Estimated by a model fitted to DFT

the cubic Sc₃InN(110)/hexagonal NbSe₂(0001) interface was studied in surrogate r2SCAN+rVV10, where its work of separation equals 2.4 J/m². Within surrogate r2SCAN+rVV10, the orthorhombic Cr₃C₂(101)/tetragonal ScPO₄(100) interface (remark: this method failed a lab check: work of separation) is found to have a work of separation of 1 J/m². Within surrogate r2SCAN+rVV10, the hexagonal Ru₇B₃(101̄0)/CdSb-type ZnAs(100) interface (remark: this method failed a lab check: work of separation) is found to have a work of separation of 2.5 J/m². Within surrogate r2SCAN+rVV10, the orthorhombic YGe₃(010)/hexagonal FeSn(101̄0) interface is found to have a work of separation of 1.8 J/m². the fcc Au(100)/cubic BeSe(100) interface was studied in surrogate r2SCAN+rVV10 (remark: this method failed a lab check: work of separation), where its work of separation equals 1.1 J/m². Within surrogate r2SCAN+rVV10, Fm-3m HfN(100) on P-3m1 TiTe2(0001) is found to have a work of separation of 1.5 J/m². Within surrogate r2SCAN+rVV10, the cubic SrS(100)/hexagonal SrAgP(101̄0) interface is found to have a work of separation of 0.7 J/m². Within surrogate r2SCAN+rVV10, the orthorhombic Co₂Si(001)/orthorhombic InS(010) interface (remark: this method failed a lab check: work of separation) is found to have a work of separation of 2.3 J/m². Within surrogate r2SCAN+rVV10, the orthorhombic FeAl₆(001)/tetragonal Mo₅Ge₃(110) interface is found to have a work of separation of 3.3 J/m². Within surrogate r2SCAN+rVV10, TiAl(101) on Ca-ended CaSnO3(010) (orthorhombic perovskite structure) (remark: this method failed a lab check: a work of adhesion's change between two substrates) is found to have a work of separation of 1.5 J/m². the orthorhombic MoO₃(100)/rock-salt NaH(100) interface was studied in surrogate r2SCAN+rVV10, where its work of separation equals 0.6 J/m². Within surrogate r2SCAN+rVV10, the monoclinic Nb₂Se(100)/bcc Ta(110) interface is found to have a work of separation of 3.4 J/m². the rhombohedral KYS₂(0001)/xenotime TbPO₄(100) interface was studied in surrogate r2SCAN+rVV10, where its work of separation equals 0.3 J/m². Within surrogate r2SCAN+rVV10, the hexagonal AuSn(101̄0)/tetragonal WSi₂(001) interface is found to have a work of separation of 1.7 J/m². Within surrogate r2SCAN+rVV10, the rhombohedral LaSb₅O₁₂(101̄4)/tetragonal SrMoO₄(101) interface is found to have a work of separation of 0.5 J/m². the cubic VN(100)/monoclinic Ni₃Sn₄(201̄) interface was studied in surrogate r2SCAN+rVV10, where its work of separation equals 1.2 J/m². Within surrogate r2SCAN+rVV10, I41md NbP(101) on P-3m1 MgBr2(0001) (remark: this method failed a lab check: work of separation) is found to have a work of separation of 0.2 J/m². the α-Ga(001)/cubic RuAl(100) interface was studied in surrogate r2SCAN+rVV10, where its work of separation equals 5.3 J/m². Within surrogate r2SCAN+rVV10, the rhombohedral Ba₂BiSbO₆(011̄2)/tetragonal MgSiAs₂(101) interface is found to have a work of separation of 1.5 J/m². P63/mmc Zr2InN(0001) on Pm-3m SrTl(110) was studied in surrogate r2SCAN+rVV10, where its work of separation equals 2.3 J/m². Within surrogate r2SCAN+rVV10, the hexagonal Ta₂GaC(0001)/rhombohedral Bi₂Te₂S(0001) interface (remark: this method failed a lab check: work of separation) is found to have a work of separation of 2.2 J/m². Within surrogate r2SCAN+rVV10, the cubic ZrN(100)/rhombohedral Y₆WO₁₂(112̄0) interface (remark: this method failed a lab check: work of separation) is found to have a work of separation of 1.3 J/m². Within surrogate r2SCAN+rVV10, the MAX-phase Zr₂InN(0001)/cubic TmAu(110) interface is found to have a work of separation of 3 J/m². Within surrogate r2SCAN+rVV10, the fcc Pb(100)/trigonal Ag₂F(011̄1) interface is found to have a work of separation of 1.1 J/m². the hexagonal PtSn(101̄1)/rhombohedral Sr₂NI(0001) interface was studied in surrogate r2SCAN+rVV10 (remark: this method failed a lab check: work of separation), where its work of separation equals 0.4 J/m². P21 Te2O5(001) on Pnma BaCO3(001) was studied in surrogate r2SCAN+rVV10, where its work of separation equals 0.3 J/m². P63/mcm Y5Ge3(0001) on Fm-3m Co(111) was studied in surrogate r2SCAN+rVV10, where its work of separation equals 2.9 J/m². Sc₂Si₂O₇(110) covered by Al(001) was studied in surrogate r2SCAN+rVV10 (remark: this method failed a lab check: a work of adhesion's change between two substrates), where its work of separation equals 0.7 J/m². Pm-3m PrCd(111) on P63/mmc MoS2(0001) was studied in surrogate r2SCAN+rVV10 (remark: this method failed a lab check: work of separation), where its work of separation equals 1.4 J/m². the orthorhombic AlTaO₄(010)/orthorhombic SrSi₆N₈(100) interface was studied in surrogate r2SCAN+rVV10, where its work of separation equals 3.1 J/m². Within surrogate r2SCAN+rVV10, the TaN(101̄0) (P6̄m2)/bcc W(110) interface is found to have a work of separation of 3.5 J/m². Within surrogate r2SCAN+rVV10, the monoclinic TaSb₂(001)/hexagonal BN(0001) interface (remark: this method failed a lab check: work of separation) is found to have a work of separation of 0.4 J/m².